Approximate values: calculated results with some random noise added.

Turning to SrMg₂Sb₂(0001) on top of Ba₂SnO₄(001), the approximate r2SCAN+rVV10 with HSE06 band edges valence band offset ΔEv (positive if lower in Ba₂SnO₄) amounts to about 3.10 eV.
For BaNiO₃(10-10) on top of RbSmS₂(10-14) (remark: 4f levels left out), approximate r2SCAN+rVV10 with HSE06 band edges gives the valence band offset ΔEv (positive if lower in RbSmS₂) as -1.28 eV.
This section concerns RbSmS₂(10-14) on top of Te(10-10) (remark: 4f levels left out), whose valence band offset ΔEv (positive if lower in Te) in approximate r2SCAN+rVV10 with HSE06 band edges is about -0.9 eV.
At the approximate r2SCAN+rVV10 with HSE06 band edges level, the valence band offset ΔEv (positive if lower in SrTiO₃) for SnO₂(110) on top of SrTiO₃(110) is about -1.11 eV.
In the case of tetragonal GeO₂(100) on top of LaOF(001), the valence band offset ΔEv (positive if lower in LaOF) from approximate r2SCAN+rVV10 with HSE06 band edges is about 0.17 eV.
At the approximate r2SCAN+rVV10 with HSE06 band edges level, the valence band offset ΔEv (positive if lower in InSe) for Mg₃NF₃(100) on top of InSe(0001) (P6₃/mmc) is about -0.29 eV.
For AlSb(110) on top of SrNb₂O₆(010), the approximate r2SCAN+rVV10 with HSE06 band edges valence band offset ΔEv (positive if lower in SrNb₂O₆) is 3.70 eV.
The approximate r2SCAN+rVV10 with HSE06 band edges number for the valence band offset ΔEv (positive if lower in ZnF₂) of Si₂N₂O(100) on top of ZnF₂(101) is about 1.00 eV.
In approximate r2SCAN+rVV10 with HSE06 band edges, the valence band offset ΔEv (positive if lower in La₂O₃) associated with Li₂ZrF₆(10-10) on top of trigonal La₂O₃(0001) is about -4.68 eV.
The table lists the approximate r2SCAN+rVV10 with HSE06 band edges valence band offset ΔEv (positive if lower in Ba₄As₂O) for R-3m NaRhO2(0001) on I4/mmm Ba4As2O(001) as -0.46 eV.
Approximate r2SCAN+rVV10 with HSE06 band edges predicts the valence band offset ΔEv (positive if lower in BaTiO₃) for RbLuO₂(10-14) on top of tetragonal BaTiO₃(210) to be 0.7 eV.
At the approximate r2SCAN+rVV10 with HSE06 band edges level, the valence band offset ΔEv (positive if lower in Zr₃GeO₈) for SnWO₄(100) on top of Zr₃GeO₈(101) is 2.09 eV.
Applied to La₂O₂Te(101) on top of OsAl₂(101), approximate r2SCAN+rVV10 with HSE06 band edges gives the valence band offset ΔEv (positive if lower in OsAl₂) as about -1.22 eV.
The value we adopt for the approximate r2SCAN+rVV10 with HSE06 band edges valence band offset ΔEv (positive if lower in Mg₂PN₃) of Fm-3m SnTe(100) on Cmc21 Mg2PN3(100) is 1.40 eV.
Based on approximate r2SCAN+rVV10 with HSE06 band edges, the valence band offset ΔEv (positive if lower in Y₂SiO₅) for ε-GaSe(0001) on top of Y₂SiO₅(20-1) is estimated at 2.35 eV.
Question: For C2221 Y3TaO7(010) on Cm AlGa3N4(010) [wurtzite (11-20)], what is the valence band offset ΔEv (positive if lower in AlGa₃N₄) in approximate r2SCAN+rVV10 with HSE06 band edges? Answer: about 0.09 eV.
The entry for Zr₃GeO₈(001) on top of Ca₂Sn(100) records the approximate r2SCAN+rVV10 with HSE06 band edges valence band offset ΔEv (positive if lower in Ca₂Sn) as about -4.25 eV.
